{"formula": "triclinic Se25H20N2O8", "sg": "No. 1", "xc": "ML-r2SCAN+rVV10 shifted to the HSE06 gap", "birefringence at 589 nm": 0.4}